{"formula": "AgTaMoO6", "sg": "P-3", "xc": "ML-r²SCAN", "net magnetic moment [μB per atom]": 0.000}
{"formula": "Cu(001) on corundum-structured Ga₂O₃(011̄2)", "xc": "ML-r²SCAN+rVV10", "remark": "this method failed a lab check", "contact angle [degrees]": 104}